Values estimated by a neural network for materials that may not exist (not simulated directly)

[an ML model of a dielectric-dependent hybrid+SOC] β-Al₀.₇₅In₀.₂₅GaO₃/β-(Al₀.₆₂₅Ga₀.₃₇₅)₂O₃ on a (001) β-AlGaO₃ substrate (remark: this method failed a lab check): electron barrier from the first layer into the second = 0.8 eV
[an ML model of a dielectric-dependent hybrid+SOC] AgTaO₃/BiGaO₃ on a (001) NdGaO₃ substrate (remark: this method failed a lab check): electron barrier from the first layer into the second = 0.3 eV
[an ML model of a dielectric-dependent hybrid+SOC] KNbO₃/NaTaO₃ on a (001) SrGeO₃ substrate (remark: this method failed a lab check): electron barrier from the first layer into the second = 1.2 eV
[an ML model of a dielectric-dependent hybrid+SOC] LaScO₃/Sr₀.₅Ca₀.₅Sn₀.₂₅Ti₀.₇₅O₃ on a (001) Sr₀.₅Pb₀.₅Zr₀.₅Hf₀.₅O₃ substrate (remark: this method failed a lab check): electron barrier from the first layer into the second = -2.4 eV
[an ML model of a dielectric-dependent hybrid+SOC] BaHf₀.₂₅Sn₀.₇₅O₃/LaSc₀.₇₅Y₀.₂₅O₃ on a (001) Ba₀.₅Pb₀.₅Sn₀.₅Ti₀.₅O₃ substrate (remark: this method failed a lab check): electron barrier from the first layer into the second = 2.2 eV
[an ML model of a dielectric-dependent hybrid+SOC] β-Al₀.₂₅In₀.₂₅Ga₁.₅O₃/β-(In₀.₁₂₅Ga₀.₈₇₅)₂O₃ on a (001) β-Al₁.₂₅Ga₀.₇₅O₃ substrate (remark: this method failed a lab check): electron barrier from the first layer into the second = -0.2 eV
[an ML model of a dielectric-dependent hybrid+SOC] Ba₀.₅Pb₀.₅TiO₃/BiAl₀.₅Ga₀.₅O₃ on a (001) BaSn₀.₂₅Ti₀.₇₅O₃ substrate (remark: this method failed a lab check): electron barrier from the first layer into the second = 0.2 eV
[an ML model of a dielectric-dependent hybrid+SOC] BaTiO₃/KTa₀.₅Nb₀.₅O₃ on a (001) SrTiO₃ substrate (remark: this method failed a lab check): electron barrier from the first layer into the second = -0.3 eV
[an ML model of a dielectric-dependent hybrid+SOC] CaZrO₃/KNbO₃ on a (001) NaNbO₃ substrate (remark: this method failed a lab check): electron barrier from the first layer into the second = -3.0 eV
[an ML model of a dielectric-dependent hybrid+SOC] KNbO3/PbSnO3 on K0.5Na0.5NbO3(001) (remark: this method failed a lab check): electron barrier from the first layer into the second = 0.7 eV
[an ML model of a dielectric-dependent hybrid+SOC] β-Al₁.₂₅In₀.₂₅Ga₀.₅O₃/β-Al₁.₂₅In₀.₅Ga₀.₂₅O₃ on a (001) β-Ga₂O₃ substrate (remark: this method failed a lab check): electron barrier from the first layer into the second = -0.2 eV
[an ML model of a dielectric-dependent hybrid+SOC] PbTiO₃/CaZrO₃ on a (001) PbZr₀.₇₅Sn₀.₂₅O₃ substrate (remark: this method failed a lab check): electron barrier from the first layer into the second = 2.2 eV
[an ML model of a dielectric-dependent hybrid+SOC] BiScO₃/LaLuO₃ on a (001) CaZr₀.₅Ti₀.₅O₃ substrate (remark: this method failed a lab check): electron barrier from the first layer into the second = 2.7 eV
[an ML model of a dielectric-dependent hybrid+SOC] SrHfO3/PbZr0.75Sn0.25O3 on SrTiO3(001) (remark: this method failed a lab check): electron barrier from the first layer into the second = -2.1 eV
[an ML model of a dielectric-dependent hybrid+SOC] KSbO₃/K₀.₅Na₀.₅TaO₃ on a (001) Ca₀.₅Pb₀.₅Zr₀.₅Ge₀.₅O₃ substrate (remark: this method failed a lab check): electron barrier from the first layer into the second = 2.6 eV
[an ML model of a dielectric-dependent hybrid+SOC] NaTa0.75Nb0.25O3/PbTiO3 on LaAl0.5Sc0.5O3(001) (remark: this method failed a lab check): electron barrier from the first layer into the second = -0.2 eV
[an ML model of a dielectric-dependent hybrid+SOC] CaSnO₃/Ba₀.₅Sr₀.₅TiO₃ on a (001) NaTaO₃ substrate (remark: this method failed a lab check): electron barrier from the first layer into the second = -0.8 eV
[an ML model of a dielectric-dependent hybrid+SOC] PbHfO3/Ba0.5Pb0.5Hf0.75Ti0.25O3 on YInO3(001) (remark: this method failed a lab check): electron barrier from the first layer into the second = 0.1 eV
[an ML model of a dielectric-dependent hybrid+SOC] Sr0.5Pb0.5ZrO3/SrHf0.25Ge0.75O3 on SrTiO3(001) (remark: this method failed a lab check): electron barrier from the first layer into the second = -0.5 eV
[an ML model of a dielectric-dependent hybrid+SOC] β-Al₁.₂₅In₀.₂₅Ga₀.₅O₃/β-(Al₀.₁₂₅Ga₀.₈₇₅)₂O₃ on a (2̄01) β-Al₀.₂₅Ga₁.₇₅O₃ substrate (remark: this method failed a lab check): electron barrier from the first layer into the second = -0.6 eV
[an ML model of a dielectric-dependent hybrid+SOC] BaSn₀.₇₅Ge₀.₂₅O₃/KNbO₃ on a (001) K₀.₅Ag₀.₅NbO₃ substrate (remark: this method failed a lab check): electron barrier from the first layer into the second = 0.4 eV
[an ML model of a dielectric-dependent hybrid+SOC] SrZr₀.₇₅Ti₀.₂₅O₃/BiAl₀.₅Lu₀.₅O₃ on a (001) PrScO₃ substrate (remark: this method failed a lab check): electron barrier from the first layer into the second = -0.5 eV
[an ML model of a dielectric-dependent hybrid+SOC] PbHfO₃/PbTiO₃ on a (001) Ba₀.₅Ca₀.₅ZrO₃ substrate (remark: this method failed a lab check): electron barrier from the first layer into the second = -0.7 eV
[an ML model of a dielectric-dependent hybrid+SOC] KNbO3/PbSn0.5Ti0.5O3 on BaSnO3(001) (remark: this method failed a lab check): electron barrier from the first layer into the second = 0.9 eV
[an ML model of a dielectric-dependent hybrid+SOC] Sr₀.₅Pb₀.₅TiO₃/SrSnO₃ on a (001) SrHf₀.₅Ge₀.₅O₃ substrate (remark: this method failed a lab check): electron barrier from the first layer into the second = 0.2 eV
[an ML model of a dielectric-dependent hybrid+SOC] SrTiO₃/NaTa₀.₅Sb₀.₅O₃ on a (001) GdScO₃ substrate (remark: this method failed a lab check): electron barrier from the first layer into the second = 0.7 eV
[an ML model of a dielectric-dependent hybrid+SOC] YGaO₃/NaSbO₃ on a (001) SrTiO₃ substrate (remark: this method failed a lab check): electron barrier from the first layer into the second = -3.3 eV
[an ML model of a dielectric-dependent hybrid+SOC] β-In0.5Ga1.5O3/β-Al0.25In0.5Ga1.25O3 on β-Ga2O3(001) (remark: this method failed a lab check): electron barrier from the first layer into the second = 0.1 eV
[an ML model of a dielectric-dependent hybrid+SOC] SrZr₀.₂₅Hf₀.₇₅O₃/Sr₀.₅Pb₀.₅Hf₀.₂₅Ti₀.₇₅O₃ on a (001) SrSnO₃ substrate (remark: this method failed a lab check): electron barrier from the first layer into the second = -2.1 eV
[an ML model of a dielectric-dependent hybrid+SOC] BiGaO₃/KNbO₃ on a (001) GdScO₃ substrate (remark: this method failed a lab check): electron barrier from the first layer into the second = -0.9 eV
[an ML model of a dielectric-dependent hybrid+SOC] Sr0.5Ca0.5HfO3/Ba0.5Ca0.5TiO3 on PbZrO3(001) (remark: this method failed a lab check): electron barrier from the first layer into the second = -2.5 eV
[an ML model of a dielectric-dependent hybrid+SOC] PbHf₀.₇₅Ti₀.₂₅O₃/SrSnO₃ on a (001) KNbO₃ substrate (remark: this method failed a lab check): electron barrier from the first layer into the second = -0.1 eV